ML estimates for materials that may not exist:

CoGa–Cd2SeTe (001) interface by ML-r2SCAN => interface energy 0.80 J/m²
Y3Si5–InAs (001) interface by ML-r2SCAN => interface energy 0.01 J/m²